Output of a DFT surrogate for known or invented materials (not simulated directly):

According to ML-r2SCAN+rVV10, tugarinovite-type molybdenum dioxide (−101) with an iridium(111) overlayer (remark: this method failed a lab check) has a work of separation of 1.63 J/m².
At the ML-r2SCAN+rVV10 level, calcite-type magnesium carbonate (10−14) with an antimony(0001) overlayer (remark: this method failed a lab check) shows a work of separation of 0.24 J/m².
At the ML-r2SCAN+rVV10 level, CuPd(110) on CaTiO3(001) (orthorhombic perovskite structure) (remark: this method failed a lab check) shows a work of separation of 1.11 J/m².
According to ML-r2SCAN+rVV10, calcite-type calcium carbonate (10−14) with a bismuth(0001) overlayer (remark: this method failed a lab check) has a work of separation of 0.26 J/m².
According to ML-r2SCAN+rVV10, K(110) on OsB2(110) (ruthenium diboride structure) (remark: this method failed a lab check) has a work of separation of 1.51 J/m².
According to ML-r2SCAN+rVV10, aluminium diboride-type scandium diboride (10−11) with a tin(100) overlayer (remark: this method failed a lab check) has a work of separation of 1.84 J/m².
At the ML-r2SCAN+rVV10 level, zircon-type scandium phosphate (100) with a copper(001) overlayer (remark: this method failed a lab check) shows a work of separation of 0.70 J/m².
At the ML-r2SCAN+rVV10 level, C-terminated antiperovskite-type Ti3AlC(001) with a platinum(001) overlayer (remark: this method failed a lab check) shows a work of separation of 5.08 J/m².
According to ML-r2SCAN+rVV10, alumina(01−12) (corundum type) with a scandium(0001) overlayer (remark: this method failed a lab check) has a work of separation of 2.21 J/m².
At the ML-r2SCAN+rVV10 level, AgMg(110) on LiGaO2(100) (β-NaFeO2 structure) (remark: this method failed a lab check) shows a work of separation of 1.78 J/m².
According to ML-r2SCAN+rVV10, hafnium oxide (210) (polar orthorhombic hafnia type) with a titanium aluminide (101) overlayer (remark: this method failed a lab check) has a work of separation of 1.67 J/m².
At the ML-r2SCAN+rVV10 level, Bi(0001) on LaAlO3(11−20) (rhombohedral perovskite structure) (remark: this method failed a lab check) shows a work of separation of 0.39 J/m².
At the ML-r2SCAN+rVV10 level, rhenium trioxide-type rhenium trioxide (110) with a rhenium(0001) overlayer (remark: this method failed a lab check) shows a work of separation of 1.76 J/m².
At the ML-r2SCAN+rVV10 level, Sr-terminated orthorhombic perovskite-type strontium hafnate (010) with a CuAu(101) overlayer (remark: this method failed a lab check) shows a work of separation of 0.89 J/m².
At the ML-r2SCAN+rVV10 level, zabuyelite-type lithium carbonate (001) with a barium(110) overlayer (remark: this method failed a lab check) shows a work of separation of 0.39 J/m².
According to ML-r2SCAN+rVV10, N-terminated ε-Fe2N-type ditantalum nitride (0001) with a titanium aluminide (101) overlayer (remark: this method failed a lab check) has a work of separation of 4.03 J/m².
According to ML-r2SCAN+rVV10, cubic perovskite-type potassium tantalate (110) with a palladium(111) overlayer (remark: this method failed a lab check) has a work of separation of 0.94 J/m².
At the ML-r2SCAN+rVV10 level, rutile-type ruthenium dioxide (110) with a ruthenium(0001) overlayer (remark: this method failed a lab check) shows a work of separation of 2.64 J/m².
At the ML-r2SCAN+rVV10 level, wurtzite-type beryllium oxide (10−10) with an osmium(0001) overlayer (remark: this method failed a lab check) shows a work of separation of 0.86 J/m².
At the ML-r2SCAN+rVV10 level, FeSi-type cobalt monosilicide (110) with a gallium(010) overlayer (remark: this method failed a lab check) shows a work of separation of 2.23 J/m².
At the ML-r2SCAN+rVV10 level, wurtzite-type zinc oxide (10−10) with an iridium(001) overlayer (remark: this method failed a lab check) shows a work of separation of 2.21 J/m².
According to ML-r2SCAN+rVV10, anti-rutile-type dititanium nitride (101) with a CuPd(110) overlayer (remark: this method failed a lab check) has a work of separation of 3.43 J/m².
At the ML-r2SCAN+rVV10 level, Hf(0001) on Ca-ended CaTiO3(010) (orthorhombic perovskite structure) (remark: this method failed a lab check) shows a work of separation of 1.81 J/m².
According to ML-r2SCAN+rVV10, CuAl2-type ditantalum silicide (101) with a sodium(110) overlayer (remark: this method failed a lab check) has a work of separation of 1.36 J/m².